Q: What does ML-r2SCAN+rVV10 give for the Rh(110)–1L-InSe interface?
A: The ideal work of separation (unrelaxed) is 2.0 J/m2.

Q: What does ML-r2SCAN with HSE06 band edges give for the CdZnTe₂(001)/VGe₂ interface (remark: this method failed a lab check)?
A: The n-type Schottky barrier height is 0.7 eV.

Q: What does ML-r2SCAN+rVV10 with HSE06 band edges give for Zr₃Te(110) on top of CdCN₂(011̄2) (remark: this method failed a lab check)?
A: The n-type Schottky barrier height is 1.5 eV.

Q: What does ML-r2SCAN+rVV10 give for K₂InTlTe₄ [No. 121]?
A: The effective mass of holes is 0.7 m0.